# ML estimates

| crystal | space group | system | functional | remark | result |
|---|---|---|---|---|---|
| cubic Mn3Fe4Co9 | Pm-3m | - | ML-DFT (r2SCAN) | - | modulus of elasticity in shear 120 GPa |
| monoclinic Si5As2 | C2/m | temperature: 300 | ML-DFT (r2SCAN) | - | Tr(κL)/3 of the isotopically pure material at 300 K (BTE, r2SCAN functional) 36 W m⁻¹ K⁻¹ |
| trigonal Ba3CdNb2O9 | P-3m1 | - | ML-DFT (r2SCAN) | - | modulus of elasticity in shear 68 GPa |
| monoclinic PbTi3O7(101) on TiSi2-type RuAl2(101), coincidence cell 2 | - | - | ML-r²SCAN+rVV10 with HSE06 band edges | - | barrier height for holes going from PbTi3O7 to RuAl2 -2.97 eV |
| V3Ru on amorphous Al2O3 with 7 O/nm² between them | - | - | ML-DFT (r2SCAN) | a learned potential made the glass | unrelaxed work of adhesion 2.31 J m-2 |
| tetragonal Mg3CdSi2Ge2P8 | P4/mbm | - | ML-hybrid DFT (HSE06) | - | predicted band-gap energy 1.75 eV |
| Ca(001) on LaScO3(010) (orthorhombic perovskite structure) | - | - | ML-r²SCAN+rVV10 | this method failed a lab check | work of separation (WoS) 2.03 J m-2 |
| amorphous Ti67Al21La12 oxide | - | - | ML-r²SCAN with HSE06's shift | a learned potential made the glass; this method failed a lab check | predicted Eg (Tauc) 4.18 eV |
| orthorhombic As2ZnO5 | Pbca | - | ML-DFT (r2SCAN) | - | electron effective mass 0.85 m0 |
| tetragonal Al4Ga6Ag5Se6S10 | P-421m | - | ML-hybrid DFT (HSE06) | - | predicted band-gap energy 0.00 eV |
| tetragonal PtCo8RuSi4 | I4/mcm | - | ML-DFT (r2SCAN) | - | bulk modulus B0 222 GPa |
| SrHfO3/SrHfO3 on PbZr0.75Ti0.25O3(001) | - | - | an ML model of a dielectric-dependent hybrid with spin–orbit coupling | this method failed a lab check | barrier height for electrons going from the first layer to the second layer -0.03 eV |
| Al73N27 glass (at.%, mass density 2.589 g cm⁻³) | - | - | ML-r²SCAN+rVV10 | a learned potential made the glass | formation energy E_f -0.53 eV/atom |
| orthorhombic BaNa4Nb4O13 | Imm2 | - | ML-DFT (r2SCAN) | - | hole effective mass 2.66 m0 |
| cubic AgSbSc4S8 | F-43m | - | ML-DFT (r2SCAN) | without LO-TO splitting | top zone-centre optical mode 350 cm-1 |
| Sc3Nb on top of HfO2 | - | - | ML-DFT (r2SCAN) | a learned potential made the glass; this method failed a lab check | EWF 3.35 eV |
| amorphous Cu85La15 oxide | - | - | ML-r²SCAN+rVV10 | a learned potential made the glass | formation energy E_f -1.52 eV/atom |
| tetragonal BaNb7O9(001)/rhombohedral RbSmO2(0001) Schottky contact | - | - | ML-r²SCAN+rVV10 with HSE06 band edges | this method failed a lab check; 4f levels left out | n-type Schottky barrier 4.25 eV |
| triclinic Ba2Sr3Al5In5O20 | P1 | - | ML-DFT (r2SCAN) | - | high-frequency dielectric constant 3.55 |
| tetragonal GeOCr | P-4 | - | ML-hybrid DFT (HSE06) | - | predicted band-gap energy 0.00 eV |
| SrNiSi2 | Cmcm | neutral Ni vacancy, Ni-rich | ML-DFT (r2SCAN) | - | E_f 1.73 eV |
| hexagonal ScB2(10-11)/zinc-blende BeTe(110) Schottky contact | - | - | ML-r²SCAN+rVV10 with HSE06 band edges | this method failed a lab check | n-type Schottky barrier 1.26 eV |
| tetragonal La2Ni3AuSi4 | P-4m2 | - | ML-DFT (r2SCAN) | - | unscreened plasma frequency 4.47 eV |
| RbNa2Al6Cu3Te4Se8 | Cm | - | ML-r²SCAN+rVV10 | - | electron effective mass 0.261 m0 |
| tetragonal La4CrSnN4(201) surface | P-4m2 | - | ML-DFT (r2SCAN) | - | surface energy 0.89 J m-2 |
| rhombohedral BaTiO3(11-20) on spinel MgSc2S4(100) | - | - | ML-r²SCAN+rVV10 with HSE06 band edges | - | barrier height for holes going from BaTiO3 to MgSc2S4 -1.53 eV |
| CoAl(110) on BaWO4(101) (scheelite structure) | - | - | ML-r²SCAN+rVV10 with HSE06 band edges | - | n-type Schottky barrier 2.32 eV |
| Ni(001)/lithium niobate-structured LiTaO3(10−10) interface | - | - | ML-r²SCAN+rVV10 with HSE06 band edges | - | n-type Schottky barrier 1.47 eV |
| ScNiBi | F-43m | P on Bi's site, in the growth that favours it most | ML-r²SCAN with HSE06 band edges | further charges may be stable | formation energy with the Fermi level at midgap 1.11 eV |
| TcMo2PdRh12 | P4/mmm | - | ML-DFT (r2SCAN) | - | predicted band-gap energy 0.00 eV |
| tetragonal LaCo2RuB2(110) surface | I4/m | - | ML-DFT (r2SCAN) | - | surface energy 1.89 J m-2 |
| Sb48Te52 glass (at.%) | - | - | ML-r²SCAN+rVV10 | a learned potential made the glass | Young's modulus 21.6 GPa |